Values estimated by a neural network for materials that may not exist:

We ran an ML model of a dielectric-dependent hybrid+SOC on PbZrO₃/NaSbO₃, pseudomorphic on Sr₀.₅Ca₀.₅GeO₃(001) (remark: this method failed a lab check) and found that its electron barrier from the first layer into the second is -1.15 eV.

We ran ML-r2SCAN+rVV10 on a La(001)/RuO₂(110) stack (remark: this method failed a lab check) and found that its work of separation is 4.77 J/m².

We ran an ML model of a learned potential on amorphous Ge73Sr27 oxide and found that its density is 3.81 g/cm³.

When CrNbO₄ [C2/m] is calculated with ML-r2SCAN+U, the shear modulus is 72 GPa.